Values estimated by a neural network (not simulated directly):

When CdTa2O6 (space group P42/mnm) is calculated with ML-r2SCAN, the largest phonon frequency in the Brillouin zone is 881 1/cm.